Machine-learning estimates, not calculations

Au(001) on BaO-ended BaTiO3(001) (cubic perovskite structure) by surrogate r2SCAN+rVV10 (remark: this method failed a lab check: a work of adhesion's change between two substrates) => ideal work of separation 0.76 J/m^2
Nb(110)/Y-ended YB2(11−21) stack by surrogate r2SCAN+rVV10 (remark: this method has passed no lab check, and failed one on pairs that react) => ideal work of separation 2.2 J/m^2
V2C(110) [Pbcn] deposited on TaNi3(010) [Pmmn] by surrogate r2SCAN+rVV10 => ideal work of separation 5.49 J/m^2
TiGa3(112) [I4/mmm] deposited on Ti2AlC(0001) [P63/mmc] by surrogate r2SCAN+rVV10 => ideal work of separation 3.86 J/m^2